Output of a DFT surrogate for materials that may not exist (not first-principles results).

Calculations on scottyite (Cu$_2$BaSi$_2$O$_7$) with ML-DFT-r2SCAN yield a predicted minimum direct band gap of 1.69 eV.
Calculations on WSnO$_5$ in No. 62 with ML-r²SCAN+rVV10 yield a predicted minimum direct band gap of 2.85 eV.
With ML-r²SCAN+U, we obtain for FeNi$_{31}$O$_{32}$ in No. 221 a predicted minimum direct band gap of 2.14 eV.
With ML-DFT-HSE06, we obtain for Sr6SeS2Br6 in P2/m a predicted minimum direct band gap of 4.18 eV.